Machine-learning estimates, not calculations

ML-estimated HSE06 gives Fe in place of one Al atom next to Sn substituting for Al in wurtzite AlN a binding energy (positive if they attract) (Fermi level at mid-gap) of 0.05 eV. ML-estimated HSE06 predicts that Li on Mg's site next to N on O's site in MgO (Fm-3m) has a binding energy (positive if they attract) (Fermi level at the valence band's top) of 2.49 eV.